According to ML-r2SCAN, La5As24 [I-43m] has a rigidity modulus of 27 GPa.
According to ML-r2SCAN, Fe3CrV4O16 [Cccm] has a rigidity modulus of 58 GPa.
According to ML-r2SCAN+U, YBiMg6O9 [P2_1/m] has a rigidity modulus of 80 GPa.
At the ML-r2SCAN+rVV10 level, ordered TiP2Te0.5Se5.5 [P1] shows a rigidity modulus of 13 GPa.
At the ML-r2SCAN level, Gd3Al6Ge4Pt10 [I4/mmm] shows a rigidity modulus of 57 GPa.
At the ML-r2SCAN level, C4H4O6Pb [P2_12_12_1] shows a rigidity modulus of 17 GPa.
According to ML-r2SCAN+U, V2TeMoO8 [Pna2_1] has a rigidity modulus of 44 GPa.
According to ML-r2SCAN+rVV10, RbFe4TaO2C4 [P6_3/mmc] has a rigidity modulus of 57 GPa.
At the ML-r2SCAN level, LaIr3Ga4 [P4/mmm] shows a rigidity modulus of 34 GPa.
At the ML-r2SCAN level, Zr3Ni4Bi2Sb2 [P6_1] shows a rigidity modulus of 58 GPa.
At the ML-r2SCAN level, Ba2Zr2Sc3In6Ir2 [Pm] shows a rigidity modulus of 30 GPa.
According to ML-r2SCAN, Ba3B19O7 [C2] has a rigidity modulus of 113 GPa.